These calculated values have been blurred a little, so none is exact

The 0 state of O_int in 4H-SiC was studied in approximate r2SCAN, where its migration energy (within the (0 0 1) plane) equals 3.21 eV. Silicon in place of one gallium atom beside oxygen in place of one arsenic atom in zinc-blende GaAs was studied in approximate HSE06, where its binding energy (positive if they attract) (Fermi level at mid-gap) equals 0.4 eV. As occupying one Ge site immediately neighbouring As on the Ge sublattice in rutile GeO2 was studied in approximate HSE06, where its association energy for As_Ge(+1) + As_Ge(+1) → As_Ge–As_Ge(+2) equals -0.63 eV. Within approximate HSE06, the La-on-Zr substitution immediately neighbouring Sc on the Zr sublattice in monoclinic ZrO2 (P21/c) (remark: the host may rearrange around La_Zr–Sc_Zr(0)) is found to have a 0/-2 level relative to the VBM of 1.11 eV. Within approximate HSE06, P on the C site next to a C interstitial in diamond (remark: P_C–C_i(+1) is lower with its parts further apart; the host may rearrange around P_C–C_i(-1)) is found to have a thermodynamic +1/-1 level above the valence band of 2.14 eV. Within approximate HSE06, a vacancy of Al next to interstitial H in zinc-blende AlAs (remark: v_Al–H_i can rearrange into a lower defect; v_Al can rearrange into a lower defect) is found to have a binding energy for v_Al(0) + H_i(+1) → v_Al–H_i(+1) of 1.39 eV. Within approximate HSE06, W occupying one Hf site and one Sn atom in place of a host Hf atom on neighbouring sites in monoclinic HfO2 is found to have a transition level above valence band (+2/+1) of 3.18 eV. Within approximate HSE06, a vacancy on the N sublattice immediately neighbouring a single C atom replacing N in orthorhombic Si2N2O (remark: C_N–v_N can rearrange into a lower defect) is found to have a (+3/+2) level measured from the valence band maximum of 0.35 eV. Within approximate HSE06, a complex of Be substituting for Ga and N on the O site in beta-Ga2O3 (C2/m) is found to have a complex binding energy for total charge -1 of -0.23 eV. Al on the Zr site in HfZrO4 (Pc) (an ordered alloy) was studied in approximate HSE06 (remark: the host may rearrange around Al_Zr(+1)), where its transition level above valence band (+1/0) equals 0.44 eV. Within approximate HSE06, the nearest-neighbour pair of a single Si atom replacing La and the Hf-on-La substitution in hexagonal La2O3 is found to have a binding energy (positive if they attract) (Fermi level at mid-gap) of 0.06 eV. The Ge_Si-Cr_i pair in diamond cubic Si (Fd-3m) was studied in approximate HSE06, where its binding energy of the +1 complex equals 0.11 eV. Substitutional C on the O sublattice paired with a F atom occupying an O site in α-Al2O3 was studied in approximate HSE06, where its thermodynamic charge transition level (+2/+1) from the valence band equals 2.45 eV. Within approximate HSE06, Ti substituting for Mg beside an Al_Mg substitution in B1 MgO is found to have a fixed-charge binding energy for Al_Mg(+1) + Ti_Mg(+1) → Al_Mg–Ti_Mg(+2) of -0.44 eV. The nearest-neighbour configuration of an empty Ga lattice site and F at a site normally held by N in wurtzite GaN was studied in approximate HSE06, where its stabilization energy of the pair in F_N(+2) + v_Ga(0) → F_N–v_Ga(+2) equals 1.79 eV.